# Neural-network predictions for known or invented materials (not first-principles results)

K$_{2}$Na$_{4}$SrCa$_{2}$Sn$_{3}$Te$_{12}$ (P-1) by ML-r2SCAN meta-GGA → r²SCAN energy gap without spin-orbit interaction 1.3 eV